According to ML-HSE06 + spin-orbit coupling, an InAs0.9375Sb0.0625/In0.3125Al0.6875As heterostructure, (001) orientation, at the in-plane lattice constant of In0.5Ga0.5As (remark: this method failed a lab check) has a VBO (InAs0.9375Sb0.0625 − In0.3125Al0.6875As) of 0.55 eV.
At the ML-r²SCAN with HSE06 band edges level, an interstitial lithium atom in SrCa2O3 [P-3m1, #164] (optimal growth conditions for forming the defect) (remark: further charges may be stable) shows a defect formation energy with E_F halfway between the VBM and CBM of 0.16 eV.
According to ML-rev-vdW-DF2, K2DyCl5 [Pnma] (remark: 4f levels left out) has an estimated bandgap of 4.79 eV.
According to ML-DD-RSH-CAM, Pd on As's site in Li2(NH3)2AsH [P1] (remark: further charges may be stable) has a (0/−) acceptor level above the valence band of 2.84 eV.
At the ML model of the study of a defect (r²SCAN+rVV10, against HSE06's band edges) level, the tellurium vacancy in Ba2In2Te3 [I2_13, #199] (remark: further charges may be stable) shows a ΔE_f of the defect at midgap under optimal growth conditions for its formation of 1.68 eV.
According to ML-r²SCAN+rVV10 with HSE06 band edges, rhombohedral ZnSnF6(01-12) contacted by cubic Au(111) (remark: this method failed a lab check) has a Schottky barrier height for electrons of 0.16 eV.
According to ML-DD-RSH-CAM with spin-orbit coupling, Mn3SeS5 [Pmn21] has an estimated bandgap of 0.69 eV.
At the ML-r²SCAN+rVV10 level, C8H7O2RbTe [P2_1/c, #14] shows an effective mass of electrons of 3.5 mₑ.